* orthorhombic Bi2F10K2Tl [No. 47]: ML-r2SCAN+rVV10 mean electron mass 2.4 electron masses
* orthorhombic CuLaSe3Sr [No. 63]: ML-r2SCAN+rVV10 mean electron mass 0.7 electron masses
* trigonal Li4O12Zr5 [No. 164]: ML-r2SCAN mean electron mass 1.2 electron masses
* LiCaLaH6 [P3]: ML-r2SCAN mean electron mass 1.1 electron masses
* tetragonal Al7Bi6O34Sc3Sr6Ti2 [No. 115]: ML-r2SCAN mean electron mass 0.7 electron masses
* orthorhombic C12H16CoN2O8 [No. 44]: ML-r2SCAN+rVV10 mean electron mass 10 electron masses
* rhombohedral F6TaTl [No. 166]: ML-r2SCAN mean electron mass 5 electron masses
* monoclinic H23C23N6O5 [No. 4]: ML-r2SCAN+rVV10 mean electron mass 17 electron masses
* triclinic BaCrF7V [No. 1]: ML-r2SCAN+U mean electron mass 18 electron masses
* triclinic As2C2CuFeO18P2 [No. 2]: ML-r2SCAN+U mean electron mass 30 electron masses
* triclinic ordered GeTe0.25S0.75 [No. 2]: ML-HSE06 with spin-orbit coupling where it matters, over all directions mean electron mass 0.4 electron masses
* orthorhombic At2Cl8Hg3 [No. 62]: ML-r2SCAN+rVV10 mean electron mass 1.0 electron masses